# Estimates from a network trained on simulations for real and hypothetical materials (not simulated directly)

Within ML-r²SCAN+rVV10, a-Ta–Nb–Hf–Al–O (16 at.% Ta, 7.1 at.% Nb, 5.3 at.% Hf, 1.2 at.% Al and 70.3 at.% O) (remark: a learned potential made the glass) is found to have a Young's modulus of 91 GPa.